Values estimated by a neural network for possibly hypothetical materials (not simulated directly).

| Formula | Symmetry | Theory | Result |
|---|---|---|---|
| CaYPd₅P₂ | P4/mmm, tetragonal | ML-r2SCAN meta-GGA | plasma frequency 3.40 eV |
| In₂MoIr₄Ge₃ | P-4m2, tetragonal | ML-r2SCAN meta-GGA | formation energy -0.24 eV/atom |